Learned estimates of DFT results for known or invented materials (not first-principles results).

Y4Ag3In in R-3m | ML-r²SCAN | density of states at the Fermi level 0.71 per eV per atom